the BaGeO3–CaHf0.75Ti0.25O3 heterointerface, strained to Ca0.5Pb0.5HfO3 (001) was studied in an ML model of a dielectric-dependent hybrid+SOC (remark: this method failed a lab check), where its hole barrier from BaGeO3 into CaHf0.75Ti0.25O3 equals 0.37 eV.

the BaHf0.25Ti0.75O3–YLuO3 heterointerface, strained to Sr0.5Pb0.5SnO3 (001) was studied in an ML model of a dielectric-dependent hybrid+SOC (remark: this method failed a lab check), where its hole barrier from BaHf0.25Ti0.75O3 into YLuO3 equals -0.29 eV.

Within an ML model of a dielectric-dependent hybrid+SOC, the Sr0.5Pb0.5SnO3–Sr0.5Ca0.5ZrO3 heterointerface, strained to Ba0.5Sr0.5Hf0.25Sn0.75O3 (001) (remark: this method failed a lab check) is found to have a hole barrier from Sr0.5Pb0.5SnO3 into Sr0.5Ca0.5ZrO3 of 0.89 eV.

the β-AlGaO3–β-Al0.75In0.5Ga0.75O3 heterointerface, strained to β-Ga2O3 (−201) was studied in an ML model of a dielectric-dependent hybrid+SOC (remark: this method failed a lab check), where its hole barrier from β-AlGaO3 into β-Al0.75In0.5Ga0.75O3 equals -0.48 eV.

the β-AlIn0.25Ga0.75O3–β-Ga2O3 heterointerface, strained to β-Al1.25Ga0.75O3 (010) was studied in an ML model of a dielectric-dependent hybrid+SOC (remark: this method failed a lab check), where its hole barrier from β-AlIn0.25Ga0.75O3 into β-Ga2O3 equals -0.03 eV.

Within an ML model of a dielectric-dependent hybrid+SOC, the SrZrO3–Ba0.5Sr0.5HfO3 heterointerface, strained to K0.5Ag0.5Ta0.5Nb0.5O3 (001) (remark: this method failed a lab check) is found to have a hole barrier from SrZrO3 into Ba0.5Sr0.5HfO3 of -0.04 eV.

the La0.5Bi0.5ScO3–PbTi0.5Ge0.5O3 heterointerface, strained to CaSnO3 (001) was studied in an ML model of a dielectric-dependent hybrid+SOC (remark: this method failed a lab check), where its hole barrier from La0.5Bi0.5ScO3 into PbTi0.5Ge0.5O3 equals -0.05 eV.

Within an ML model of a dielectric-dependent hybrid+SOC, KNb0.5Sb0.5O3/PbSnO3 on SmScO3(001) (remark: this method failed a lab check) is found to have a hole barrier from KNb0.5Sb0.5O3 into PbSnO3 of -0.84 eV.

Within an ML model of a dielectric-dependent hybrid+SOC, the Ca0.5Pb0.5Zr0.5Sn0.5O3–Sr0.5Pb0.5ZrO3 heterointerface, strained to Ca0.5Pb0.5HfO3 (001) (remark: this method failed a lab check) is found to have a hole barrier from Ca0.5Pb0.5Zr0.5Sn0.5O3 into Sr0.5Pb0.5ZrO3 of -0.10 eV.

β-Al1.5Ga0.5O3/β-AlIn0.5Ga0.5O3 on β-Al0.25In0.25Ga1.5O3(−201) was studied in an ML model of a dielectric-dependent hybrid+SOC (remark: this method failed a lab check), where its hole barrier from β-Al1.5Ga0.5O3 into β-AlIn0.5Ga0.5O3 equals -0.51 eV.

the SrSn0.25Ti0.75O3–K0.5Na0.5SbO3 heterointerface, strained to SrTiO3 (001) was studied in an ML model of a dielectric-dependent hybrid+SOC (remark: this method failed a lab check), where its hole barrier from SrSn0.25Ti0.75O3 into K0.5Na0.5SbO3 equals 0.65 eV.

Within an ML model of a dielectric-dependent hybrid+SOC, the CaHfO3–SrZr0.5Ti0.5O3 heterointerface, strained to YInO3 (001) (remark: this method failed a lab check) is found to have a hole barrier from CaHfO3 into SrZr0.5Ti0.5O3 of -0.24 eV.